1. Ni₁₂InAg₃ (space group P4/mmm, #123): ML-DFT (r2SCAN) spin polarization of the current 49 %
2. Co₆Ni₄Sb₅Pt₅ (space group I4̄m2, #119): ML-DFT (r2SCAN) spin polarization of the current 61 %
3. Ni₂Pt₄Os₃ (space group C2/m, #12): ML-DFT (r2SCAN) spin polarization of the current 0 %
4. Ba₁₅Ti₂V₆Si₆Sb₇ (space group P4/nmm, #129): ML-DFT (r2SCAN) spin polarization of the current 4 %
5. CoRh3Ti12 (space group P4/mmm): ML-DFT (r2SCAN) spin polarization of the current 3 %
6. PdVRe4 (space group F-43m): ML-DFT (r2SCAN) spin polarization of the current -1 %
7. YCoGa4 (space group Cmcm): ML-DFT (r2SCAN) spin polarization of the current 14 %
8. CuSm₆Ir (space group I4/mmm, #139): ML-DFT (r2SCAN) (remark: 4f moments left out) spin polarization of the current 2 %
9. TiMnFe₆Ir₂₄ (space group P4/mmm, #123): ML-DFT (r2SCAN) spin polarization of the current -1 %
10. BaV₄PPtO₁₂ (space group P3m1, #156): ML-DFT (r2SCAN) spin polarization of the current 100 %
11. ZrSc3Ga3CoIr (space group C2/m): ML-DFT (r2SCAN) spin polarization of the current 9 %
12. Sr2NiRuO6 (space group Fm-3m): ML-r²SCAN+U spin polarization of the current 100 %